Al₂O₃–InIr interface, interfacial oxygen 7 nm⁻² by ML-DFT (r2SCAN) (remark: a learned potential made the glass; this method failed a lab check) → EWF 5.34 eV
Al₂O₃–crystalline Ir₃Ru interface by ML-DFT (r2SCAN) (remark: a learned potential made the glass; this method failed a lab check) → EWF 5.26 eV
crystalline WZrN2 on amorphous ZrO2 by ML-DFT (r2SCAN) (remark: a learned potential made the glass; this method failed a lab check) → EWF 4.16 eV
largely disordered Mo3Ti on amorphous ZrO2 with 2 O/nm² between them by ML-DFT (r2SCAN) (remark: a learned potential made the glass; this method failed a lab check) → EWF 3.88 eV
HfO₂–crystalline Zr₃MoN₄ interface by ML-DFT (r2SCAN) (remark: a learned potential made the glass; this method failed a lab check) → EWF 3.48 eV
Al₂O₃–BaZr interface, interfacial oxygen 2 nm⁻² by ML-DFT (r2SCAN) (remark: a learned potential made the glass; this method failed a lab check) → EWF 3.12 eV
Ca3Mn on amorphous Al2O3 with 4.5 O/nm² between them by ML-DFT (r2SCAN) (remark: a learned potential made the glass; this method failed a lab check) → EWF 3.21 eV
Al₂O₃–largely disordered Ni₃Sr interface by ML-DFT (r2SCAN) (remark: a learned potential made the glass; this method failed a lab check) → EWF 3.40 eV
Al₂O₃–crystalline AlTa interface, interfacial oxygen 7 nm⁻² by ML-DFT (r2SCAN) (remark: a learned potential made the glass; this method failed a lab check) → EWF 3.78 eV
Ba3W on amorphous Al2O3 by ML-DFT (r2SCAN) (remark: a learned potential made the glass; this method failed a lab check) → EWF 3.27 eV
largely disordered CaSc on amorphous HfO2 with 4.5 O/nm² between them by ML-DFT (r2SCAN) (remark: a learned potential made the glass; this method failed a lab check) → EWF 3.33 eV
ZrO₂–Hf₃Y interface by ML-DFT (r2SCAN) (remark: a learned potential made the glass; this method failed a lab check) → EWF 3.62 eV
HfO₂–crystalline Hf₃Al interface by ML-DFT (r2SCAN) (remark: a learned potential made the glass; this method failed a lab check) → EWF 3.56 eV
HfO₂–TiV interface by ML-DFT (r2SCAN) (remark: a learned potential made the glass; this method failed a lab check) → EWF 3.62 eV
HfSiO₄–crystalline Pt₃Os interface, interfacial oxygen 2 nm⁻² by ML-DFT (r2SCAN) (remark: a learned potential made the glass; this method failed a lab check) → EWF 5.79 eV
ZrO₂–crystalline HfAl interface, interfacial oxygen 7 nm⁻² by ML-DFT (r2SCAN) (remark: a learned potential made the glass; this method failed a lab check) → EWF 3.57 eV
SiO₂–BaGa interface by ML-DFT (r2SCAN) (remark: a learned potential made the glass; this method failed a lab check) → EWF 2.79 eV
ZrO₂–crystalline Zr₃Ta interface by ML-DFT (r2SCAN) (remark: a learned potential made the glass; this method failed a lab check) → EWF 3.61 eV
IrSr on amorphous Al2O3 with 2 O/nm² between them by ML-DFT (r2SCAN) (remark: a learned potential made the glass; this method failed a lab check) → EWF 3.25 eV
Ti3W on amorphous Al2O3 with 2 O/nm² between them by ML-DFT (r2SCAN) (remark: a learned potential made the glass; this method failed a lab check) → EWF 3.75 eV
HfSiO₄–Ag₃Hf interface by ML-DFT (r2SCAN) (remark: a learned potential made the glass; this method failed a lab check) → EWF 4.03 eV
crystalline WTa on amorphous Al2O3 by ML-DFT (r2SCAN) (remark: a learned potential made the glass; this method failed a lab check) → EWF 4.17 eV
Nb3Si on amorphous Al2O3 by ML-DFT (r2SCAN) (remark: a learned potential made the glass; this method failed a lab check) → EWF 3.92 eV
HfO₂–crystalline Zr₃RuC₄ interface, interfacial oxygen 2 nm⁻² by ML-DFT (r2SCAN) (remark: a learned potential made the glass; this method failed a lab check) → EWF 3.64 eV
Ru3Be on amorphous HfSiO4 with 2 O/nm² between them by ML-DFT (r2SCAN) (remark: a learned potential made the glass; this method failed a lab check) → EWF 4.78 eV
largely disordered LuW on amorphous ZrO2 with 4.5 O/nm² between them by ML-DFT (r2SCAN) (remark: a learned potential made the glass; this method failed a lab check) → EWF 3.48 eV
crystalline Mo3Y on amorphous Al2O3 with 4.5 O/nm² between them by ML-DFT (r2SCAN) (remark: a learned potential made the glass; this method failed a lab check) → EWF 3.55 eV
SiO₂–BeHf interface by ML-DFT (r2SCAN) (remark: a learned potential made the glass; this method failed a lab check) → EWF 3.71 eV
Al₂O₃–largely disordered LaMg interface, interfacial oxygen 2 nm⁻² by ML-DFT (r2SCAN) (remark: a learned potential made the glass; this method failed a lab check) → EWF 3.15 eV
Al₂O₃–largely disordered PdW interface, interfacial oxygen 7 nm⁻² by ML-DFT (r2SCAN) (remark: a learned potential made the glass; this method failed a lab check) → EWF 5.57 eV
GaMg on amorphous HfO2 with 7 O/nm² between them by ML-DFT (r2SCAN) (remark: a learned potential made the glass; this method failed a lab check) → EWF 3.70 eV
HfO₂–crystalline Ni₃Ru interface, interfacial oxygen 4.5 nm⁻² by ML-DFT (r2SCAN) (remark: a learned potential made the glass; this method failed a lab check) → EWF 5.28 eV